Crystal  Symmetry  Method  Energy of formation [eV per atom]
monoclinic Tl₉SmTe₆  C2  ML-r2SCAN+rVV10  -0.53
rhombohedral Mg₂Al₂Ga₁₅  R3̄m  ML-DFT-r2SCAN  0.08
Mg15Al2Ni10Pd10Pt3  C222  ML-DFT-r2SCAN  -0.51
triclinic Ca₂Ac₃Al₅Pd₄Pt₆  P1  ML-DFT-r2SCAN  -1.05
hexagonal TmSb  P6₃/mmc  ML-DFT-r2SCAN  -1.26
triclinic Rb₃RhF₆  P1̄  ML-DFT-r2SCAN  -2.60
orthorhombic Ca₁₀CoRh₃S₁₆  Cmm2  ML-DFT-r2SCAN  -1.71
Cs2AsP  P212121  ML-r2SCAN+rVV10  -0.58